TiTa₁₁WSi₃B₁₄ (space group Pmmn) by ML-DFT-r2SCAN => K_0 291 GPa
Sr₄TiGe₃TeO₁₄ (space group P-1) by ML-DFT-r2SCAN => K_0 89 GPa